The numbers that follow are not calculations or measurements: all are machine-learned estimates of what the specified method would give. Some random noise has been added.

In the case of one Mg atom in place of a host Ge atom and the Ni_Ge substitutional defect side by side in germanium, the neutral-pair binding energy (positive when the pair is more stable than its separate neutral parts) from estimated HSE06 is 1.0 eV.
The table lists the estimated HSE06 neutral-state binding energy for substitutional Be on the Ge site immediately neighbouring a single Co interstitial in Ge as 1.8 eV.
Density functional theory with estimated HSE06 puts the defect-pair binding energy (all species neutral, positive for attraction) for Cr at a site normally held by Si with Hf occupying one Si site as its nearest neighbour in SiGe, ordered as zinc blende (the real alloy is random) at 0.6 eV.
The estimated HSE06 functional places the stepwise interstitial binding energy for an extra B atom between lattice sites attached to a vacancy decorated with two Sn on adjacent substitutional sites in germanium (remark: all defects neutral) at 5.1 eV.
Estimated HSE06 binding energy (separated minus paired, all defects neutral) for Pd on the Ge sublattice paired with Li substituting for Ge at nearest-neighbour distance in SiGe, ordered as zinc blende (the real alloy is random): 0.4 eV.
The estimated HSE06 full dissociation energy (cost of separating the cluster into a vacancy and individual dopants, all neutral) for a vacant site bordered by two In and two P in substitutional positions in germanium is about 4.4 eV.
Within the estimated HSE06 approximation, the defect-pair binding energy for the Hf_i defect adjacent to the Cu_Ge substitutional defect in germanium (remark: all defects neutral) takes the value 2.3 eV.
The estimated HSE06 data give the pair dissociation energy (energy needed to split the neutral pair into isolated neutral defects) for the Ge vacancy next to an extra Ta atom between lattice sites in SiGe, ordered as zinc blende (the real alloy is random) as 2.54 eV.
